Estimates for ideal, clean interfaces

## K(100)/Sm2O2S(01-11) interface
surrogate r2SCAN+rVV10 results
remark: this method failed a lab check: work of separation
work per unit area to separate the interface into two free surfaces: 0.44 J/m²